# ML estimates for possibly hypothetical materials (not simulated directly)

According to ML-DFT-r2SCAN, rhombohedral BaV2O3(PO4)2 [R-3m] has an elastic constant (C33) of 82 GPa.
According to ML-DFT-r2SCAN, monoclinic Sr3W2NbO9 [C2/m] has an elastic constant (C33) of 312 GPa.
According to ML-DFT-r2SCAN, orthorhombic Nb3NiN [Pnma] has an elastic constant (C33) of 391 GPa.
According to ML-DFT-r2SCAN, Sr5Ti15V4Pd16 [P4/mmm] has an elastic constant (C33) of 131 GPa.
According to ML-r2SCAN+rVV10, monoclinic CuAl5Se8 [C2] has an elastic constant (C33) of 84 GPa.
According to ML-DFT-r2SCAN, CaMoIn4Zr2 [R-3m] has an elastic constant (C33) of 137 GPa.
According to ML-DFT-r2SCAN, orthorhombic BaScZn10 [Pmmm] has an elastic constant (C33) of 122 GPa.
According to ML-r2SCAN+rVV10, Sr3Mg2Sb4 [C2/m] has an elastic constant (C33) of 67 GPa.